Estimates for ideal, clean interfaces

Compound; Method; Remark; Work of separation [J m-2]
tetragonal Nb3B2(100) deposited on tetragonal YPO4(100); estimated r2SCAN+rVV10; this method failed a lab check: work of separation; 1.77
cubic NbC(100) deposited on hexagonal Ru(10-10); estimated r2SCAN+rVV10; -; 3.54
cubic DyH2(110) deposited on cubic Ag(111); estimated r2SCAN+rVV10; -; 1.62
P42/mnm MoO2(100) on P213 PdGa(100); estimated r2SCAN+rVV10; -; 0.99
Fd-3m Ge(110) on P4/nmm PrOBr(001); estimated r2SCAN+rVV10; -; 0.25
Ta2Si(112)–Fe(110) interface; estimated r2SCAN+rVV10; this method has passed no lab check, and failed one on pairs that react; 4.38
P-3m1 TiSe2(0001) on Fd-3m SrPd2(100); estimated r2SCAN+rVV10; -; 1.41
cubic Pt(100) deposited on orthorhombic Nb2C(201); estimated r2SCAN+rVV10; -; 5.41
orthorhombic ZnSb(100) deposited on cubic BeTe(100); estimated r2SCAN+rVV10; -; 0.79
WO2(111)–CoAl(110) interface; estimated r2SCAN+rVV10; this method has passed no lab check, and failed one on pairs that react; 2.12
cubic CoSi2(111) deposited on hexagonal Li3As(0001); estimated r2SCAN+rVV10; this method failed a lab check: work of separation; 0.9
cubic TaIr3(111) deposited on hexagonal MoN(11-20); estimated r2SCAN+rVV10; -; 4.36
cubic NbRuSb(100) deposited on cubic BaZrO3(100); estimated r2SCAN+rVV10; -; 1.41
orthorhombic TaB(010) deposited on tetragonal GeO2(100); estimated r2SCAN+rVV10; this method failed a lab check: work of separation; 3.88
W(110) (Pm-3n) deposited on cubic Nb3Ge(100); estimated r2SCAN+rVV10; -; 5.2
Fm-3m HfO2(111) on C2/c LaNbO4(110); estimated r2SCAN+rVV10; -; 1.28
LaGaO3(010)–Cr(110) interface; estimated r2SCAN+rVV10; this method failed a lab check: a work of adhesion's change between two substrates; 2.99
monoclinic Lu2Si2O7(110) deposited on trigonal CdAs2O6(10-11); estimated r2SCAN+rVV10; -; 1.14
hexagonal ZnO(10-10) deposited on tetragonal GdVO4(110); estimated r2SCAN+rVV10; -; 1.01
cubic ZrRh3(100) deposited on hexagonal ZrTe(10-11); estimated r2SCAN+rVV10; -; 3.79
La(111) on LaInO3(001) (orthorhombic perovskite structure); estimated r2SCAN+rVV10; this method failed a lab check: a work of adhesion's change between two substrates; 3.04
Fm-3m TbTe(100) on P63/mmc Ru(10-10); estimated r2SCAN+rVV10; -; 2.84
cubic Sc4C3(110) deposited on hexagonal MoTe2(0001); estimated r2SCAN+rVV10; -; 1.42
I4/mmm VNi3(001) on P-31m CdAs2O6(10-12); estimated r2SCAN+rVV10; this method failed a lab check: work of separation; 3.38